Approximate values: calculated results with some random noise added.

Based on approximate r²SCAN with HSE06 band edges, the p-type barrier height for CoGa₃/AlSb(110) (remark: this method failed its lab check) is estimated at about 0.72 eV.
Approximate r²SCAN with HSE06 band edges predicts the n-type barrier height for ZrSi₂/Si(001), with segregated W (remark: this method failed its lab check) to be about 0.04 eV.
The p-type barrier height that approximate r²SCAN+rVV10 with HSE06 band edges assigns to Amm2 BaTiO₃(100) contacted by P4₂/mnm MoO₂(100) (remark: this method failed a lab check: a barrier's change between two metals on one substrate) is 0.8 eV.
The pair binding energy (neutral pair from neutral constituents, positive means attraction) obtained with approximate hybrid DFT (HSE06) for a pair made of a substitutional Sn impurity at the Si site and interstitial Cu in α-quartz silicon dioxide is about 2.16 eV.
The short answer is that the approximate hybrid DFT (HSE06) pair binding energy (V_Ga⁻³ + Fᵢ⁻¹ → (V_Ga–Fᵢ)⁻⁴, positive means attraction) for a vacancy of Ga next to interstitial F in wurtzite GaN (P63mc) (remark: v_Ga–F_i(-4) may not be converged; v_Ga–F_i can rearrange into a lower defect; F_i can rearrange into a lower defect) is about -0.21 eV.
The approximate hybrid DFT (HSE06) metastable donor ionization energy (+1/0) for a pair made of the In vacancy and interstitial H in bixbyite indium(III) oxide (remark: the host may rearrange around v_In–H_i(+1)) is about 0.6 eV.
For reference, the approximate r²SCAN+rVV10 with HSE06 band edges conduction-band edge of ZrNI above that of MoSe₂ for the 2D heterostructure ZrNI/MoSe₂ is about -0.4 eV.
Note that the approximate hybrid DFT (HSE06) pair binding energy (Fermi level at the host's own trapped hole's level, positive means attraction) for Cl on O's site next to Ge on Zr's site in monoclinic ZrO2 (P21/c) (remark: Cl_O–Ge_Zr(+5) may not be converged; the host may rearrange around Cl_O–Ge_Zr(+5); the host may rearrange around Cl_O(+3)) is about 1.10 eV.
Applied to N incorporated on Ge or Si sites at the boundary between the Si₀.₇₅Ge₀.₂₅ layer and the underlying Si(001) (1.69×10¹⁴ per cm²) (remark: another sort of site lies lower; the alloy is an ordered stand-in; a nearly equal site gives another shift), approximate DFT (r2SCAN) gives the energy change on moving the impurity from the main interface site to the Si site in the second atomic layer of Si₀.₇₅Ge₀.₂₅ as -0.06 eV.
Going by approximate dielectric-dependent hybrid with spin–orbit coupling, the valence-band edge of BaSn₀.₅Ti₀.₅O₃ above that of PbZr₀.₇₅Sn₀.₂₅O₃ for the BaSn₀.₅Ti₀.₅O₃–PbZr₀.₇₅Sn₀.₂₅O₃ heterointerface, strained to BaSn₀.₅Ti₀.₅O₃ (001) should be -0.92 eV.
This section concerns La in W at 850 K, whose strongest segregation energy in approximate DFT (r2SCAN) is about -4.02 eV.
The approximate hybrid DFT (HSE06) result for the pair binding energy (neutral pair from neutral constituents, positive means attraction) of a pair made of a substitutional Zr impurity at the Si site and an O interstitial in alpha-quartz silicon dioxide is 0.04 eV.
When He migration by the interstitial mechanism in AlN (P63mc, wurtzite, charge 0) is treated with approximate hybrid DFT (HSE06), the migration energy barrier along the [0 0 1] direction is 1.65 eV.
For reference, the approximate r²SCAN+rVV10 with HSE06 band edges conduction-band edge of CdZnTe₂ above that of Ba₂SnO₄ for P4̄m2 CdZnTe₂(001) [zincblende (100)] deposited on I4/mmm Ba₂SnO₄(001) is -0.9 eV.
The approximate hybrid DFT (HSE06) result for the metastable (+2/+1) thermodynamic transition level above the valence band edge of a pair made of a substitutional P impurity at the Si site and interstitial F in zinc-blende SiGe (an ordered alloy) (remark: P_Si–F_i(+2) can rearrange into a lower defect) is 0.5 eV.
With the approximate hybrid DFT (HSE06) functional, the transfer energy from bulk Si to bulk Ge for O_i at the Ge/Si(110) heterointerface (1.59×10¹⁴ per cm²) works out to about 1.5 eV.
Evaluating the conduction-band edge of GdTaO₄ above that of Sr₄As₂O for P2/c GdTaO₄(111̄) deposited on I4/mmm Sr₄As₂O(001) (remark: 4f levels left out) with approximate r²SCAN+rVV10 with HSE06 band edges gives -0.05 eV.
The approximate r²SCAN+rVV10 with HSE06 band edges result for the conduction-band edge of MoSe₂ above that of GaS of the 2D heterostructure MoSe₂/GaS is -0.3 eV.
